monoclinic Sc3InS6 (C2) | ML-r2SCAN+rVV10 | hole density of states mass: 1.11 m_e
SrCaCu6 (R3m) | ML-r2SCAN | bulk over shear modulus: 2.45